Rough figures, taken from calculations and perturbed at random

Crystal & System & Method & E_C − ε(-1/-3) [eV] \\
\hline
polar orthorhombic HfO2 & Sc at a site normally held by Hf next to Sr on the Hf sublattice & approximate HSE06 & 4.91 \\